Rough figures, taken from calculations and perturbed at random.

With the approximate DFT-HSE06 functional, the binding energy (positive if they attract) (between neutral defects) for the sulfur–nitrogen complex (S_C–N_C) in 4H-silicon carbide works out to about 0.6 eV.
With exchange and correlation described by approximate DFT-HSE06, the binding energy (positive if they attract) (between neutral defects) for the silicon–gold complex (Si_i–Au_Si) in diamond cubic silicon (Fd-3m, #227) (remark: Au_Si–Si_i(0) has rearranged away from the named sites) is 3.2 eV.
The approximate DFT-HSE06 binding energy (positive if they attract) (between neutral defects) for Y on Al's site next to interstitial H in wurtzite AlN (P63mc) is 0.18 eV.
Result for the vacancy–magnesium complex (V_Ga–Mg_Ga) in monoclinic gallium oxide (remark: Mg_Ga–v_Ga(0) can rearrange into a lower defect; Mg_Ga–v_Ga can rearrange into a lower defect; v_Ga can rearrange into a lower defect), approximate DFT-HSE06 level, binding energy (positive if they attract) (between neutral defects): about 0.34 eV.
Entry for the sulfur–chlorine complex (S_O–Cl_O) in wurtzite zinc oxide: approximate DFT-HSE06 binding energy (positive if they attract) (between neutral defects) = -0.1 eV.
The binding energy (positive if they attract) (between neutral defects) obtained with approximate DFT-HSE06 for the vacancy–zinc complex (V_In–Zn_In) in zinc-blende indium phosphide (F-43m, #216) (remark: Zn_In–v_In(0) can rearrange into a lower defect; the host may rearrange around Zn_In–v_In(0); Zn_In–v_In can rearrange into a lower defect; v_In(0) can rearrange into a lower defect; the host may rearrange around v_In(0); v_In can rearrange into a lower defect) is 1.90 eV.
Modelling the oxygen–hydrogen complex (O_i–H_i) in β-gallium oxide (C2/m, #12) (remark: the host may rearrange around H_i–O_i(0)) with approximate DFT-HSE06, one finds that the binding energy (positive if they attract) (between neutral defects) is 1.7 eV.
Property: binding energy (positive if they attract) (between neutral defects); system: the vacancy–nitrogen complex (V_Mo–N_S) in 2H-molybdenum disulfide (remark: N_S–v_Mo can rearrange into a lower defect); approximate DFT-HSE06 value: about 0.33 eV.
For the binding energy (positive if they attract) (between neutral defects) for the boron–boron complex (B_Si–B_C) in 4H-silicon carbide (P63mc, #186), the approximate DFT-HSE06 value is 1.6 eV.
The entry for the nickel–indium complex (Ni_i–In_Si) in diamond cubic silicon (Fd-3m, #227) records the approximate DFT-HSE06 binding energy (positive if they attract) (between neutral defects) as about 0.50 eV.
In approximate DFT-HSE06, the binding energy (positive if they attract) (between neutral defects) associated with the vacancy–tin complex (V_Si–Sn_Ge) in zinc-blende Si0.5Ge0.5 (ordered mixed crystal) (remark: Sn_Ge(0) can rearrange into a lower defect) is about 0.80 eV.
The approximate DFT-HSE06 prediction for the binding energy (positive if they attract) (between neutral defects) of the vacancy–nitrogen complex (V_O–N_O) in beta-gallium oxide is about 0.4 eV.
Note that the approximate DFT-HSE06 binding energy (positive if they attract) (between neutral defects) for Be on B's site next to interstitial H in cubic BAs (F-43m) is about 2.1 eV.
If approximate DFT-HSE06 is used for the vacancy–tungsten complex (V_S–W_Mo) in 2H-molybdenum disulfide (P63/mmc, #194), the resulting binding energy (positive if they attract) (between neutral defects) is about -0.05 eV.
Approximate DFT-HSE06 | the hydrogen–vacancy complex (H_i–V_Si) in zinc-blende Si0.5Ge0.5 (ordered mixed crystal) | binding energy (positive if they attract) (between neutral defects) | about 2.4 eV
The approximate DFT-HSE06 binding energy (positive if they attract) (between neutral defects) for the nitrogen–scandium complex (N_i–Sc_Ga) in hexagonal gallium nitride is 0.3 eV.
